Machine-learning estimates (not calculations):

compound	space group	system	method	remark	result
orthorhombic BaCdSiTe4	No. 40	Cd vacancy	an ML model of the study of a defect (r2SCAN+rVV10, against HSE06's band edges, with one trapped carrier's self-interaction removed)	further charges may be stable	defect formation energy at mid-gap under the most favorable growth conditions 1.0 eV
CsTiIO6	P312	-	ML-hybrid DFT (HSE06)	without LO-TO splitting	highest-frequency Γ mode without LO–TO splitting 743 cm^-1
KNaCuAsS4	I-4	-	ML-r2SCAN+rVV10	-	shear modulus of elasticity 14 GPa
monoclinic NaVO2F2	No. 13	(121) surface plane	ML-DFT (r2SCAN)	-	surface energy γ 0.3 J m⁻²
monoclinic Cs4AgAuAs2	No. 12	-	ML-DFT (r2SCAN)	-	shear modulus of elasticity 8 GPa
monoclinic KGaP2S7	No. 5	-	ML-DD-r2SCANH with spin-orbit coupling	-	predicted Eg 3.9 eV
triclinic zinc fluorozirconate (ZnZrF6)	No. 1	(111) surface plane, from the bulk band edges	ML-hybrid DFT (HSE06)	-	ionization potential 11.3 eV
amorphous Si54Sr25Hf21 oxide	-	-	ML-DFT (r2SCAN)	a learned potential made the glass	dielectric constant κ (static) 9
melt-quenched amorphous In12Ge45Se43	-	-	ML-r2SCAN+rVV10	a learned potential made the glass	mass density 5.1 g/cm^3
DySbSe3	R3m	-	ML-r2SCAN+rVV10	without LO-TO splitting	highest-frequency Γ mode without LO–TO splitting 199 cm^-1
monoclinic CsCrV2O7	No. 13	-	ML-hybrid DFT (HSE06)	-	predicted Eg 3.2 eV
TiRu/Ge(110) stack	-	-	ML-r2SCAN with HSE06 band edges	this method failed a lab check	electron Schottky barrier 0.5 eV